ML estimates for possibly hypothetical materials:

We ran ML-DFT-r2SCAN on AgMnF3 (P1) and found that its predicted band gap is 1.2 eV.